* Ca3Rh (space group P6_3/m): ML-DFT (r2SCAN) Young modulus 39.9 GPa